Estimated by a model fitted to DFT

Calculations on Fd-3m germanium(110) covered by P-3m1 SrZn2P2(10-11) with ML-predicted r2SCAN+rVV10 yield a work of separation W_sep of 0.75 J/m2.
Calculations on I41/a zirconium germanate (001) covered by P-3m1 tantalum hemicarbide (10-10) with ML-predicted r2SCAN+rVV10 (remark: this method failed a lab check: work of separation) yield a work of separation W_sep of 2.85 J/m2.
With ML-predicted r2SCAN+rVV10, we obtain for Pnma PdGe(111) on I-42d MgGeAs2(110) (remark: this method failed a lab check: work of separation) a work of separation W_sep of 1.55 J/m2.
With ML-predicted r2SCAN+rVV10, we obtain for Pnma SrNbO3(100) covered by P63/mcm Hf5Ge3(10-10) a work of separation W_sep of 2.82 J/m2.